Al0.375Ga0.625As0.4375Sb0.5625/InAsSb (Sb fraction 0.25) interface, (001) orientation, at the in-plane lattice constant of GaSb by ML-HSE06+SOC (remark: this method failed a lab check) -> ΔE_c (InAs0.75Sb0.25 relative to Al0.375Ga0.625As0.4375Sb0.5625) -0.79 eV